Neural-network predictions for real and hypothetical materials

When hexagonal La3Sc3Mo16N32 (P63/mmc) is calculated with ML-r2SCAN, the heat of formation is -0.81 eV atom⁻¹.
When rhombohedral La2(CN2)3 (R-3c) is calculated with ML-r2SCAN, the static k value is 10.1.
We ran ML-r2SCAN on the (100) surface of ScNiPb (Pnma) and found that its work function φ is 3.05 eV.
We ran ML-r2SCAN on the (10-12) surface of trigonal LuHfSbO6 (P312) and found that its surface energy per unit area is 1.33 J m⁻².
We ran ML-r2SCAN+rVV10 with HSE06 band edges on monolayer PtS2 on 1T-TaS2 (remark: this method failed a lab check) and found that its barrier height Φ_Bn is 0.96 eV.
When tetragonal BaMgSi8P12 (I-42d) is calculated with ML-HSE06+D3, the predicted E_gap is 1.49 eV.
When V on Co's site in CoAlN2 (I-42d) is calculated with ML-DD-RSH-CAM (remark: further charges may be stable), the (0/−) charge transition level above the VBM is 2.51 eV.
When triclinic La2Mn17C2 (P1) is calculated with ML-r2SCAN, the predicted E_gap is 0.00 eV.
We ran ML-HSE06+D3 on CaMgZnP2 (P3m1) and found that its static k value is 14.9.
When Ag2BaS2 (0001) on a hexagonal BN (0001) substrate is calculated with ML-r2SCAN+rVV10 (remark: this method failed a lab check), the interfacial work of separation is 0.43 J m⁻².
We ran ML-r2SCAN+rVV10 on Ir (111) on a Rb2O (100) substrate (remark: this method failed a lab check) and found that its interfacial work of separation is 0.77 J m⁻².
We ran ML-r2SCAN with HSE06 band edges on a CaPb3 contact on O-terminated diamond (111) (remark: this method failed a lab check) and found that its barrier height Φ_Bn is 4.39 eV.
When the (012) surface of monoclinic Tb2PtZn (P21/m) is calculated with ML-r2SCAN, the work function φ is 3.39 eV.
When amorphous Ti65Nb26Si9 oxide is calculated with ML-r2SCAN (remark: a learned potential made the glass), the static relative permittivity ε_r is 24.7.
When a neutral nitrogen vacancy (V_N) in tetragonal CoCrN2 (P4/mmm) (N-rich) is calculated with ML-r2SCAN, the formation enthalpy is 0.54 eV.
We ran ML-r2SCAN+rVV10 on Fm-3m Pt(111) on P213 PdGa(111) (remark: this method failed a lab check) and found that its interfacial work of separation is 3.63 J m⁻².
When the (10-10) surface of trigonal Ga3H4O (P3m1) is calculated with ML-r2SCAN, the surface energy per unit area is 0.40 J m⁻².
When a neutral tellurium vacancy (V_Te) in hexagonal ZnTe (P63mc) (Te-rich) is calculated with ML-r2SCAN+rVV10, the formation enthalpy is 3.55 eV.
When the (20-1) surface of Ce3Zr2Sn4O18 (Cm) is calculated with ML-r2SCAN, the ionization potential is 7.16 eV.
When AgCuSe (C2/m) is calculated with ML-HSE06, the predicted E_gap is 0.42 eV.
When tetragonal Ba3Ti28WN38 (I4/m) is calculated with ML-LDA, the G is 122 GPa.
We ran ML-r2SCAN+D4 on triclinic UVO3(AsO4)(TeO4) (P-1) and found that its bulk modulus B is 28.3 GPa.
We ran ML-HSE06+SOC on InxGa1−xAs (x = 0.4375)/Al0.8125Ga0.1875As0.1875P0.8125 grown on GaAs0.5P0.5(110) (remark: this method failed a lab check) and found that its valence band offset of In0.4375Ga0.5625As with respect to Al0.8125Ga0.1875As0.1875P0.8125 is 1.18 eV.
We ran ML-r2SCAN on Co in hcp Co at 700 K and found that its grain boundary segregation free energy is -0.10 eV.